At the ML-r2SCAN level, AlGaSb2(001) covered by VNi2 shows an areal energy density of the interface of 0.72 J/m2.

According to ML-r2SCAN, AlGaAs2(001) covered by Be5Au has an areal energy density of the interface of 0.99 J/m2.

At the ML-r2SCAN level, ZnO(000-1) covered by PdSn3 shows an areal energy density of the interface of 0.88 J/m2.

According to ML-r2SCAN, AlGaN2(000-1) covered by HfRh3 has an areal energy density of the interface of 1.57 J/m2.

At the ML-r2SCAN level, H-terminated diamond(110) covered by PtSi shows an areal energy density of the interface of 0.40 J/m2.

According to ML-r2SCAN, diamond(001) covered by Er3Si5 has an areal energy density of the interface of 3.60 J/m2.

At the ML-r2SCAN level, ZrC on BAs(001) shows an areal energy density of the interface of 0.66 J/m2.

At the ML-r2SCAN level, α-Ga2O3(0001) covered by TaRh3 shows an areal energy density of the interface of 1.65 J/m2.

At the ML-r2SCAN level, InP(110) covered by IrSi shows an areal energy density of the interface of 1.23 J/m2.

At the ML-r2SCAN level, Ag3In on O-terminated diamond(001) shows an areal energy density of the interface of -1.60 J/m2.

According to ML-r2SCAN, ZrB2 on AlN(000-1) has an areal energy density of the interface of 2.18 J/m2.

At the ML-r2SCAN level, GaSb(110) covered by BaSi6 shows an areal energy density of the interface of -0.33 J/m2.

According to ML-r2SCAN, AlN(0001) covered by Pt3In has an areal energy density of the interface of 1.70 J/m2.

According to ML-r2SCAN, AlN(000-1) covered by Fe has an areal energy density of the interface of 4.55 J/m2.

According to ML-r2SCAN, Pt2Si on ZnSe(110) has an areal energy density of the interface of 1.25 J/m2.

At the ML-r2SCAN level, ZnSe(110) covered by Mg shows an areal energy density of the interface of -1.09 J/m2.

At the ML-r2SCAN level, Si(110) covered by PdPb2 shows an areal energy density of the interface of 0.55 J/m2.

According to ML-r2SCAN, CoSn2 on AlGaN2(000-1) has an areal energy density of the interface of 1.76 J/m2.

According to ML-r2SCAN, Mo3Si on GaN(000-1) has an areal energy density of the interface of 1.76 J/m2.

According to ML-r2SCAN, 6H-SiC(0001) covered by Nb3Pb has an areal energy density of the interface of 1.49 J/m2.

At the ML-r2SCAN level, AlN(0001) covered by CoSn2 shows an areal energy density of the interface of 1.81 J/m2.

According to ML-r2SCAN, c-BN(001) covered by NbB has an areal energy density of the interface of 4.47 J/m2.

According to ML-r2SCAN, Si(001) covered by TiPdGe, with interfacial In has an areal energy density of the interface of 0.78 J/m2.

At the ML-r2SCAN level, CdTe(110) covered by ScAu shows an areal energy density of the interface of -0.05 J/m2.